Within ML-r²SCAN, monoclinic Li3Y2AcS6 (P2_1/c, no. 14) is found to have a predicted band gap of 2.49 eV.
Within ML-r2SCAN+rVV10, trigonal Mg3Se2S (P3m1, no. 156) is found to have a predicted band gap of 3.30 eV.